1. FrTm2SbTe2 (space group P-3m1): ML-HSE06 hybrid DFT (remark: 4f levels left out) predicted band gap 0.67 eV
2. MgBe2Te3 (space group Fdd2): ML-G0W0 with spin-orbit coupling predicted band gap 3.25 eV